Properties predicted by machine learning for possibly hypothetical materials.

ML-r²SCAN+rVV10 run on C6H15N3O7 (space group C2/c, no. 15) finished: F_vib(50 K) = 208.4 meV/atom
ML-r²SCAN+rVV10 run on Al6Sb3P2N (space group P6_3/mmc, no. 194) finished: F_vib(50 K) = 47.4 meV/atom
ML-DFT (r2SCAN) run on C4H3N3O4 (space group P2_1/c, no. 14) finished: F_vib(50 K) = 173.9 meV/atom
ML-DFT (r2SCAN) run on Pd5As4 (space group I4/m, no. 87) finished: F_vib(50 K) = 26.1 meV/atom
ML-r²SCAN+rVV10 run on Mn6Se5 (space group C2/m, no. 12) finished: F_vib(50 K) = 24.6 meV/atom
ML-DFT (r2SCAN) run on BiCoS (space group P2_13, no. 198) finished: F_vib(50 K) = 36.2 meV/atom
ML-DFT (r2SCAN) run on Rb2MnCl4 (space group P4/mmm) finished: F_vib(50 K) = 20.9 meV/atom
ML-DFT (r2SCAN) run on CoS (space group P4_2/m, no. 84) finished: F_vib(50 K) = 45.2 meV/atom